Machine-learning estimates, not calculations

{"formula": "rhombohedral Al2O3", "sg": "R-3c", "case": "V_{O}-mediated I_{O} diffusion, corundum, +1 charge state", "xc": "ML-estimated r²SCAN", "migration barrier [eV]": 4.9}
{"formula": "monoclinic HfO2", "sg": "P2_1/c", "case": "nitrogen replacing oxygen adjacent to a vanadium interstitial defect", "xc": "ML-HSE", "remark": "shallow levels aren't counted", "(-/0) level relative to the valence band maximum [eV]": 4.5}